Task: estimate the ML-r2SCAN and HSE06 result for CaCo2OS2 (Pmmn).
Answer: static dielectric constant 11.2

Q: What does ML-r2SCAN+rVV10 with HSE06 band edges give for Pd(111) on top of ThO₂(111)?
A: The Schottky barrier Φn is 3.15 eV.

Q: What does ML-r2SCAN+rVV10 with HSE06 band edges give for ZnSnAs₂(110) (I4̄2d) with a PtSe₂(0001) (P3̄m1) overlayer (remark: this method failed a lab check)?
A: The Schottky barrier Φn is 0.28 eV.

Q: What does ML-r2SCAN give for amorphous Co66Zr14Ta11Fe9 (remark: a learned potential made the glass; the modulus is about 15% above a fully relaxed glass's)?
A: The E-modulus is 142 GPa.

Q: What does ML-r2SCAN with HSE06 band edges give for Si on Nb's site in Mg4Nb2O9 (P-3c1) (in the growth that favours it most) (remark: further charges may be stable)?
A: The ΔHf (EF = E_VBM + Eg/2) is 0.92 eV.

Q: What does ML-r2SCAN give for TiNb₃Re₂C (Fd3̄m)?
A: The rigidity modulus is 123 GPa.

Task: estimate the ML-r2SCAN result for Fr₄SrLi₂Al₂As₃F₂₇ (C2).
Answer: hole eff. mass 35 m_0

Task: estimate the ML-r2SCAN result for Zr₃Zn₃Pt₄Au₂ (P1).
Answer: bulk modulus K 168 GPa